Neural-network predictions (not simulated directly)

Q: What does ML-r2SCAN give for SrBF₆ [P1̄]?
A: The crystal density is 3.6 g cm⁻³.

Task: estimate the ML-r2SCAN+U+rVV10 result for Pb₂MnI₆ [P3̄1m].
Answer: mh* (ab plane) 1.4 m₀

Q: What does ML-HSE06 give for an O substitutional on P (O_P) in Ag₃Sn₂Si₃P₆ [I4̄3m] (remark: further charges may be stable)?
A: The (0/−) acceptor level below the conduction band is 0.4 eV.

Q: What does ML-r2SCAN give for Zr₁₂CrIn₃ [P4/mmm]?
A: The K is 96 GPa.